Values estimated by a neural network for real and hypothetical materials (not simulated directly)

## Na(110)/YF₃(010)
ML-r2SCAN+rVV10 with HSE06 band edges results
Φ_Bn: 2.13 eV

## Pt3Sn(111) on La2SiO5(−101) (X1 oxyorthosilicate structure)
ML-r2SCAN+rVV10 with HSE06 band edges results
Φ_Bn: 3.47 eV

## Co(0001) on In2O3(0001) (corundum structure)
ML-r2SCAN+rVV10 with HSE06 band edges results
Φ_Bn: -0.25 eV

## Cr(110)/YAlO₃(001)
ML-r2SCAN+rVV10 with HSE06 band edges results
Φ_Bn: 2.86 eV

## Pd(001)/Ta₂O₅(100)
ML-r2SCAN+rVV10 with HSE06 band edges results
Φ_Bn: 1.10 eV

## Ir(001)/ZnO(101̄0)
ML-r2SCAN+rVV10 with HSE06 band edges results
Φ_Bn: 0.46 eV

## CuAu(101)/Li₂CO₃(001)
ML-r2SCAN+rVV10 with HSE06 band edges results
Φ_Bn: 4.33 eV

## Al(001)/NaTaO₃(120)
ML-r2SCAN+rVV10 with HSE06 band edges results
Φ_Bn: -0.17 eV

## Ir(111)/MgTiO₃(0001)
ML-r2SCAN+rVV10 with HSE06 band edges results
Φ_Bn: 3.01 eV

## CuZn(110)/LiF(001)
ML-r2SCAN+rVV10 with HSE06 band edges results
Φ_Bn: 6.29 eV

## Bi(0001)/Sb₂O₃(100)
ML-r2SCAN+rVV10 with HSE06 band edges results
Φ_Bn: 1.35 eV

## Tl(0001)/LiAlO₂(100)
ML-r2SCAN+rVV10 with HSE06 band edges results
Φ_Bn: 2.02 eV